Estimates, from a fitted model

compound | ML-estimated lattice constant a [ångströms]
zirconium cesium antimonide (ZrCsSb) (F-43m) is 5.492
potassium scandium chloride (K3Sc2Cl9) (R-3c) is 8.57
strontium lithium phosphide (SrLiP) (P6_3/mmc) is 4.444
potassium cobalt bromide (K3CoBr5) (I4/mcm) is 8.75
thulium tantalum oxide (TmTaO4) (Fm-3m) is 5.462
Ia-3d B2Ca3O12Si3 is 10.34
strontium cobalt nickel arsenide (SrCo1.22Ni0.78As2) (I4/mmm) is 4.012
dysprosium copper boride (DyCu2B) (P6_222) is 5.114
P63/mmc NbAl1.54Cu0.46 is 5.115
P-3m1 AgP2S3 is 5.928
P4/mbm Rb2.3Cs0.7CrF7 is 8.62
R-3 CsZr6CI12 is 13.25
ytterbium manganese phosphide (Yb2Mn12P7) (P-6) is 7.35
zirconium cobalt silicide (ZrCo2Si2) (I4/mmm) is 3.734
rubidium scandium telluride (RbScTe2) (R-3m) is 4.282
Pm-3n Nb2.2Tm0.8Bi is 7.19
Pm-3n NdPt3S4 is 6.46
niobium antimonide (Nb2.02Sb1.98) (Pm-3n) is 3.940
I-42m RbGaHg2S4 is 7.92
strontium manganese nickel oxide (Sr2MnNiO6) (Fm-3m) is 6.137
I4mm LuGe3Pt is 4.330
I4/mcm IrP2SiSm4 is 7.82
P4/n AsCrH8LiO10 is 7.59
P6_3/mmc AsPd is 3.819